Calculated results with some random noise added

{"compound": "alpha-Al2O3", "space_group": "R-3c", "system": "Y on Al's site next to a vacancy of O", "method": "approximate HSE06", "binding energy E_b for Fermi level at the conduction band minimum (positive if bound) [eV]": 1.57}
{"compound": "fluorite calcium fluoride", "system": "vacancy–vacancy complex (V_Ca–V_F)", "method": "approximate HSE06", "(0/-) thermodynamic transition level below the conduction band edge [eV]": 8.25}
{"compound": "zinc selenide", "space_group": "F-43m", "system": "Cu–vacancy pair moving on the Zn sublattice, zinc-blende, doubly negative, unpaired electrons: 1", "method": "approximate r2SCAN", "E_m (3D) [eV]": 1.56}
{"compound": "bixbyite indium oxide", "space_group": "Ia-3", "system": "C–Si complex (C_O–Si_In)", "method": "approximate HSE06", "remark": "the host may rearrange around C_O–Si_In(+7); C_O–Si_In(+7) may not be converged; C_O(+6) may not be converged", "binding energy E_b for C_O[6+] + Si_In[+] ⇌ (C_O–Si_In)[7+] (positive if bound) [eV]": 0.48}
{"compound": "HfZrO4", "space_group": "Pc", "system": "N on O's site next to N on O's site, an ordered alloy", "method": "approximate HSE06", "remark": "N_O–N_O(+4) may not be converged", "(4+/3+) thermodynamic transition level above the valence band edge [eV]": 1.28}
{"compound": "IGZO", "space_group": "P2/m", "system": "Si–O complex (Si_Ga–O_i), an ordered alloy", "method": "approximate HSE06", "binding energy E_b for Fermi level at the conduction band minimum (positive if bound) [eV]": 1.4}
{"compound": "wurtzite gallium nitride", "system": "P–N complex (P_N–N_i)", "method": "approximate HSE06", "binding energy E_b for P_N[0] + N_i[0] ⇌ (P_N–N_i)[0] (positive if bound) [eV]": 0.61}
{"compound": "β-gallium oxide", "space_group": "C2/m", "system": "Cl–Li complex (Cl_O–Li_Ga)", "method": "approximate HSE06", "remark": "the host may rearrange around Cl_O–Li_Ga(+2)", "(2+/+) thermodynamic transition level above the valence band edge [eV]": 0.3}
{"compound": "germanium dioxide", "space_group": "P3_121", "system": "migration of the Ni interstitial, α-quartz, doubly positive, unpaired electrons: 2", "method": "approximate r2SCAN", "E_m along [0 0 1] [eV]": 0.13}
{"compound": "wurtzite zinc oxide", "space_group": "P6_3mc", "system": "Mg–Mg complex (Mg_Zn–Mg_Zn)", "method": "approximate HSE06", "binding energy E_b for Fermi level at the valence band maximum (positive if bound) [eV]": 0.26}
{"compound": "monoclinic zirconia", "system": "N–N complex (N_O–N_O)", "method": "approximate HSE06", "(2+/+) thermodynamic transition level above the valence band edge [eV]": 2.38}
{"compound": "indium phosphide", "space_group": "F-43m", "system": "migration of the Li interstitial, zinc-blende, singly positive", "method": "approximate HSE06", "E_m (3D) [eV]": 0.1}
{"compound": "2H-tungsten diselenide", "space_group": "P6_3/mmc", "system": "N–vacancy complex (N_Se–V_Se)", "method": "approximate HSE06", "binding energy E_b for N_Se[0] + V_Se[0] + h⁺ ⇌ (N_Se–V_Se)[+] (positive if bound) [eV]": 1.55}
{"compound": "m-hafnium oxide", "system": "N–S complex (N_O–S_O)", "method": "approximate HSE06", "remark": "a level of N_O–S_O may be missing", "binding energy E_b for N_O[-] + S_O[0] ⇌ (N_O–S_O)[-] (positive if bound) [eV]": -0.18}
{"compound": "diamond cubic silicon", "space_group": "Fd-3m", "system": "Au–O complex (Au_Si–O_i)", "method": "approximate HSE06", "binding energy E_b for Fermi level at the conduction band minimum (positive if bound) [eV]": 0.35}
{"compound": "sphalerite zinc telluride", "system": "Al–Cl complex (Al_Zn–Cl_Te)", "method": "approximate HSE06", "remark": "the host may rearrange around Al_Zn–Cl_Te(0); Al_Zn–Cl_Te can rearrange into a lower defect", "binding energy E_b for neutral defects (positive if bound) [eV]": 2.04}